tricalcium divanadate (Ca3V2O8) (space group R-3m, no. 166) by ML-r2SCAN → single-crystal elastic constant C33 200 GPa
ScRh3 (space group P6_3/mmc, no. 194) by ML-r2SCAN → single-crystal elastic constant C33 348 GPa
C6H6N2O4S (space group P2_1, no. 4) by ML-r2SCAN+rVV10 → single-crystal elastic constant C33 28 GPa
ScAg4 (space group I4/mmm, no. 139) by ML-r2SCAN → single-crystal elastic constant C33 134 GPa
VRh2Al3 (space group Pm, no. 6) by ML-r2SCAN → single-crystal elastic constant C33 278 GPa
Ga4Ag2O7 (space group P2_1/c, no. 14) by ML-r2SCAN+U → single-crystal elastic constant C33 240 GPa
CaCuSbSe3 (space group P2_1/m, no. 11) by ML-r2SCAN → single-crystal elastic constant C33 74 GPa
Y7Pd2Te2 (space group Imm2, no. 44) by ML-r2SCAN → single-crystal elastic constant C33 98 GPa
Ca5Bi2OS (space group P4/mmm) by ML-r2SCAN+rVV10 → single-crystal elastic constant C33 92 GPa
Sr2Y2Si2O (space group I4/mmm, no. 139) by ML-r2SCAN → single-crystal elastic constant C33 100 GPa
SrTi2O5 (space group Cmcm, no. 63) by ML-r2SCAN → single-crystal elastic constant C33 230 GPa
RuReN2 (space group Pmm2, no. 25) by ML-r2SCAN → single-crystal elastic constant C33 625 GPa
Sc5Ti5Ni2C10 (space group Aem2) by ML-r2SCAN → single-crystal elastic constant C33 356 GPa
TaV2SiPd12 (space group C2/m, no. 12) by ML-r2SCAN → single-crystal elastic constant C33 267 GPa
La2Sr4As3 (space group Cmcm, no. 63) by ML-r2SCAN → single-crystal elastic constant C33 61 GPa
Y4MgRu2Zn (space group R-3m, no. 166) by ML-r2SCAN → single-crystal elastic constant C33 128 GPa